Neural-network predictions for real and hypothetical materials (not first-principles results)

Sr3B3Ge2NbO14 (P321) by ML-DFT (r2SCAN) -> hole mass 5.8 m_e
KLiY2O4 (potassium lithium yttrium oxide) (Cmcm) by ML-DFT (r2SCAN) -> hole mass 3.8 m_e
CaMg2Zn6Br18 (calcium magnesium zinc bromide) (P212121) by ML-r2SCAN+rVV10 -> hole mass 6.6 m_e
Sr3Nb12Mo2O39 (P1) by ML-DFT (r2SCAN) -> hole mass 6.7 m_e
Rb2Ag2HfTe4 (rubidium silver hafnium telluride) (P21) by ML-r2SCAN+rVV10 -> hole mass 0.79 m_e
NaSr3TaO6 (sodium strontium tantalum oxide) (R-3c) by ML-DFT (r2SCAN) -> hole mass 4.8 m_e
LiAgHfF6 (lithium silver hafnium fluoride) (P-31c) by ML-DFT (r2SCAN) -> hole mass 8.2 m_e
Sr2RbSiTeS4 (Ima2) by ML-r2SCAN+rVV10 -> hole mass 1.89 m_e
BaCaZnF6 (barium calcium zinc fluoride) (P1) by ML-DFT (r2SCAN) -> hole mass 8.3 m_e
Cs3K3Rb2S4 (cesium potassium rubidium sulfide) (Cm) by ML-r2SCAN+rVV10 -> hole mass 4.3 m_e
ordered Al0.875Ga0.125P (P-1) by ML-r2SCAN+rVV10 -> hole mass 0.72 m_e
C9H10BrIO (Pc) by ML-r2SCAN+rVV10 -> hole mass 5.8 m_e